Machine-learning estimates for materials that may not exist

RaOsF6 (space group R-3m) / ML-DFT-r2SCAN / hole mass: 23 mₑ
GeH2At2 (space group C2/m) / ML-r²SCAN+rVV10 / hole mass: 0.8 mₑ
Bi4AsPN2F12 (space group P-1) / ML-r²SCAN+rVV10 / hole mass: 2.8 mₑ
Rb2PbHgI6 (space group P1) / ML-r²SCAN+rVV10 / hole mass: 1.0 mₑ
SrInGaS4 (space group Cmcm) / ML-r²SCAN+rVV10 / hole mass: 1.2 mₑ
K9Rb2Li3Al3H23 (space group P-1) / ML-r²SCAN+rVV10 / hole mass: 5 mₑ
Tl2S3 (space group Cmc21) / ML-r²SCAN+rVV10 / hole mass: 1.0 mₑ
Cu3PdBr13Cl4 (space group P-1) / ML-r²SCAN+rVV10 / hole mass: 4 mₑ